ML estimates for real and hypothetical materials (not first-principles results):

amorphous Si57C43 at 2.537 g/cm³ by ML-r2SCAN+rVV10 (remark: a learned potential made the glass) => formation energy 0.3 eV/atom